Surrogate-model predictions (not simulated directly).

Lu(TeO3)Cl (P21/c, No. 14), Lu and Te on each other's sites, charge: 0 / ML-r2SCAN+rVV10 / energy to exchange two nearby atoms: 2.71 eV